Li3Mg9SiPRh7 [P-42m, No. 111] by ML-DFT-r2SCAN => orientation-averaged linear expansion coefficient α(300 K) 13 ppm/°C
Ti2In [P63/mmc] by ML-r2SCAN+rVV10, quasi-harmonic to first order => αV/3 at 300 K (r2SCAN) 9 ppm/°C
CrMnSeO6 [P21212, No. 18] by ML-r2SCAN, quasi-harmonic to first order => αV/3 at 300 K (r2SCAN) 10 ppm/°C
AgSr6N [C2/m, No. 12] by ML-r2SCAN, quasi-harmonic to first order => αV/3 at 300 K (r2SCAN) 17 ppm/°C